Estimates from a network trained on simulations for possibly hypothetical materials (not first-principles results).

ML-HSE06 predicts that Al1 Cr4 O12(11-20) (R3c) (from the bulk band edges) has an ionization potential of 9.10 eV.